Read every value below as a machine-learned estimate of what the stated method would give, not as a calculation or measurement. Some random noise has been added.

Question: For F on O's site next to interstitial Co in tetragonal SrTiO3 (I4/mcm), what is the pairing energy for neutral pair from neutral constituents (energy released on pairing) in ML-HSE06 hybrid DFT? Answer: 0.0 eV.
The ML-r2SCAN meta-GGA functional places the minimum segregation energy (interface minus semiconductor interior, at the most favourable site) for the zinc-on-Si substitution sitting between the VN (rock salt) film and the Si(111) surface (remark: an idealized interface) at -1.3 eV.
The entry for gallium substituting for Si at the buried interface of amorphous Ta$_{0.8}$B$_{0.2}$O$_{2.3}$-covered Si$_{3}$Ge(001) (remark: an idealized interface; a learned potential made the glass) records the ML-r2SCAN meta-GGA bulk-to-interface segregation energy as 0.2 eV.
If ML-HSE06 hybrid DFT is used for the vacancy-centred B3V cluster in diamond-cubic Ge (Fd-3m) after capturing the niobium interstitial (remark: all defects neutral), the resulting interstitial-to-cluster binding energy is 4.7 eV.
Note that the ML-HSE06 hybrid DFT binding energy of the complex (> 0 is attractive) for neutral pair from neutral constituents for a nearest-neighbor V_O–Hf_Zn pair in InGaZnO4 (#10, long-range-ordered alloy) is -0.23 eV.
Here the dopant segregation energy (positive if the dopant prefers the semiconductor interior to every interface site) for a single sodium interstitial located at the Si(111)/Yb$_{3}$Ge$_{5}$ (AlB2 type with ordered vacancies) boundary (remark: an idealized interface) is given by ML-r2SCAN meta-GGA as about -0.26 eV.
If you need the interstitial binding energy (relative to the existing neutral cluster and a distant neutral interstitial, positive if bound) for interstitial hafnium added to a single Ge2V defect in diamond cubic Si (Fd-3m, No. 227), ML-HSE06 hybrid DFT gives 3.75 eV.
The ML-HSE06 hybrid DFT prediction for the neutral-interstitial binding energy of diamond cubic Si (Fd-3m) containing a single boron interstitial attached to the dopant-decorated vacancy Te2V is about 4.1 eV.
The ML-r2SCAN meta-GGA functional places the dopant segregation energy for interstitial tungsten in the interfacial region of RhIn (relaxed from COD 1539275)/Si(001) (remark: an idealized interface) at about -2.30 eV.
Note that the ML-r2SCAN meta-GGA interfacial work of separation for Ni(001) on RuO$_{2}$(110) (rutile structure) with sulfur at a dose of 2.6e14 cm^-2 where the two meet (remark: not checked against measurements) is about 1.4 J m⁻².
Here the binding energy (positive if they attract) (between neutral defects) for a complex of Zn in an interstitial position and a C substitutional in Ge (germanium) is given by ML-HSE06 hybrid DFT as 0.2 eV.
The short answer is that the ML-HSE06 hybrid DFT association energy for neutral defects (energy released on pairing) for substitutional Cl paired with substitutional Sr in α-germanium is 3.01 eV.
The table lists the ML-r2SCAN meta-GGA relaxed work of separation (impurity left on the energetically preferred surface) for Ni(111) on KTaO$_{3}$(110) (cubic perovskite structure) with a sheet density of 3.3e14 hydrogen atoms per cm² where the two meet (remark: not checked against measurements) as 0.6 J m⁻².
Within the ML-r2SCAN meta-GGA approximation, the bulk-to-interface transfer energy (dopant energy at the best interface site minus that in the semiconductor) for an interface between ScGa and SiGe(110) containing one iron atom in an interstitial position (remark: an idealized interface) takes the value -2.40 eV.
[ML-HSE06 hybrid DFT] The association energy for neutral pair from neutral constituents (> 0 is attractive) for a pair made of Ba incorporated on the Al sublattice and N at an interstitial site in zinc blende aluminum arsenide is 0.90 eV.
ML-HSE06 hybrid DFT association energy for neutral defects (positive if bound) for a palladium–silver defect pair (Pd_i–Ag_Si) in Si-I: 1.1 eV.
For the vacancy-dopant cluster SbV in Si-I after capturing tantalum at an interstitial site, the ML-HSE06 hybrid DFT interstitial trapping energy (energy before capture minus energy after, neutral charge states throughout) is 3.0 eV.
